Learned estimates of DFT results for possibly hypothetical materials

At the ML-r2SCAN+rVV10 shifted to the HSE06 gap level, Si11H11Cl2N3O3 (P-1, #2) shows a long-wavelength birefringence of 0.130.